Estimates, from a fitted model

# ML-estimated electron affinity [electron volts]; ML-estimated highest phonon frequency [cm-1]; ML-estimated volume per atom [Å³]; ML-estimated band gap [eV]; ML-estimated enthalpy of formation from the elements [eV/at.]
CH6NGeCl3: 2.88 2828 14.35 4.28 -0.51
GeTeSe4: 4.51 288 27.0 1.34 -0.15
Tm2Te3 (thulium(III) telluride): 4.07 158 32.7 1.09 -1.51
Rb3GaAs2 (space group Pbca): 1.43 262 35.3 1.12 -0.57
K3Pr2I9: 2.82 147 42.7 3.19 -1.67